Surrogate-model predictions

## tetragonal TiGa$_3$(112)/monoclinic BiO$_2$(100) junction
ML-estimated r2SCAN+rVV10 results
remark: this method failed a lab check: work of separation
interfacial work of separation: 2.14 J/m2

## tetragonal Zr$_3$Te(110)/cubic ZnS(100) junction
ML-estimated r2SCAN+rVV10 results
remark: this method failed a lab check: work of separation
interfacial work of separation: 3.21 J/m2

## hexagonal YCu$_5$(10$\bar{1}$0)/monoclinic Ta$_6$S(100) junction
ML-estimated r2SCAN+rVV10 results
interfacial work of separation: 2.96 J/m2

## Pm-3m ThTe(110) on P63/mmc Os(0001)
ML-estimated r2SCAN+rVV10 results
interfacial work of separation: 3.1 J/m2